Source of all values: a machine-learned model estimating the named method's output, not calculations or measurements. Some random noise has been added.

The ML-estimated HSE06 data give the pairwise binding energy for the nearest-neighbour configuration of an interstitial S atom and vanadium at an interstitial site in SnO (P4/nmm) (remark: all defects neutral) as about -0.5 eV.
The ML-estimated HSE06 functional places the pairwise binding energy for an added Zr atom on top of the layer as a nearest neighbour of the Li-on-Mo substitution in monolayer MoSe2 (remark: all defects neutral) at 5.4 eV.
The ML-estimated HSE06 functional places the binding energy (cost of moving the two defects far apart, all species neutral) for the nearest-neighbour configuration of the Ta interstitial and the S-on-As substitution in zinc-blende BAs at about 1.0 eV.
For the pair binding energy (energy of the isolated neutral defects minus that of the neutral pair) for one Co atom in an interstitial position directly beside the Zn monovacancy in ZnS (F-43m), the ML-estimated HSE06 value is about 5.3 eV.
